Rough figures, taken from calculations and perturbed at random.

According to approximate HSE, the E$_{b}$ for neutral pair from neutral constituents (> 0 is attractive) for the N–Sb complex (N$_{\mathrm{Ge}}$–Sb$_{\mathrm{Ge}}$) in germanium equals about 0.7 eV.
For the lowest energy found relative to the nearest-neighbour configuration for defects 4.33 Å apart in charge state +2 for the Cl–Si complex (Cl$_{\mathrm{O}}$–Si$_{\mathrm{Al}}$) in sapphire (aluminum oxide), the approximate r²SCAN value is -0.09 eV.
In this work, the binding energy between a solute atom and a vacancy (positive if favourable) for Ge migration by the vacancy mechanism in Pt (Fm-3m, fcc, on Pt's site, paired with a vacancy of Pt) at the approximate r²SCAN level is about 0.25 eV.
The energy change on moving the impurity from the main interface site to the gallium site in the eighth atomic layer of GaSb for Mn substituting for Ga at the InAs/GaSb(001) heterointerface (1.33×10¹⁴ atoms/cm²), according to approximate r²SCAN, is -0.01 eV.
The approximate HSE prediction for the E$_{b}$ for neutral pair from neutral constituents (> 0 is attractive) of the Mg–vacancy complex (Mg$_{\mathrm{Ti}}$–V$_{\mathrm{O}}$) in anatase titanium dioxide (I4$_{1}$/amd) is 5.23 eV.
Approximate HSE06+SOC puts the VBO (In$_{0.8125}$Al$_{0.1875}$As$_{0.375}$P$_{0.625}$ relative to In$_{0.4375}$Al$_{0.5}$Ga$_{0.0625}$As) for the In$_{0.8125}$Al$_{0.1875}$As$_{0.375}$P$_{0.625}$/In$_{0.4375}$Al$_{0.5}$Ga$_{0.0625}$As interface, strained to InP (110) at about -0.19 eV.
We report the approximate HSE E$_{b}$ for neutral pair from neutral constituents (> 0 is attractive) for the In–S complex (In$_{\mathrm{Zn}}$–S$_{\mathrm{O}}$) in zinc oxide as about -0.80 eV.
For Ga on As's site next to Te on As's site in zinc-blende GaAs (F-43m), the (+/0) donor level above the valence band at the approximate r²SCAN level of theory is 0.22 eV.
Property: relative energy (As site in bulk-like AlAs vs. main interface site); system: N substituting for As at the AlAs/GaAs(001) heterointerface (1.56×10¹⁴ atoms/cm²); approximate HSE value: 0.05 eV.
Modelling H in the Pd matrix (T = 550 K) with approximate r²SCAN, one finds that the grain boundary segregation free energy is about -0.06 eV.
Within the approximate HSE approximation, the energy change on moving the impurity from the interior of In$_{0.5}$Ga$_{0.5}$P to the interior of In$_{0.5}$Al$_{0.5}$P for Si replacing Al, Ga or In at the interface of In$_{0.5}$Al$_{0.5}$P grown on (001) In$_{0.5}$Ga$_{0.5}$P (1.55×10¹⁴ atoms/cm²) takes the value about 0.1 eV.
We consider Hf migration by the interstitial mechanism in C (Fd-3m, diamond-cubic, charge +1, unpaired electrons: 1) (remark: In r2SCAN a form with the displaced host atom further from the guest, or the host further rearranged, lies up to 1.2 eV below the lowest compact form), for which the approximate r²SCAN migration barrier in all three dimensions is about 2.13 eV.
The approximate r2SCAN+rVV10 with HSE06 band edges number for the VBO (SiO$_{2}$ relative to InGaN$_{2}$) of SiO$_{2}$(110) (I$\bar{4}$2d) grown on InGaN$_{2}$(010) [wurtzite (10-10)] is -2.90 eV.
We report the approximate HSE06+SOC electron barrier height shift for phosphorus incorporated in the film on the Si site surrounded by 7 Ti and 2 Si atoms (site 19) in wide sample 5 of silicon contacted with amorphous Ti$_{0.50}$Si$_{0.50}$ as about 0.0 eV.
Modelling the Si–O complex (Si$_{\mathrm{Zr}}$–O$_{\mathrm{i}}$) in baddeleyite (zirconium dioxide) with approximate HSE, one finds that the E$_{b}$ for neutral pair from neutral constituents (> 0 is attractive) is 0.73 eV.
We consider the H–H complex (H$_{\mathrm{i}}$–H$_{\mathrm{i}}$) in gallium nitride, for which the approximate HSE (2+/0) transition level below the conduction band is 1.4 eV.
Next is the Al–Sr complex (Al$_{\mathrm{Hf}}$–Sr$_{\mathrm{Hf}}$) in baddeleyite-type hafnia (remark: the host may rearrange around Al_Hf–Sr_Hf(0); the host may rearrange around Sr_Hf(0)), where approximate HSE puts the E$_{b}$ for neutral pair from neutral constituents (> 0 is attractive) at about 2.01 eV.
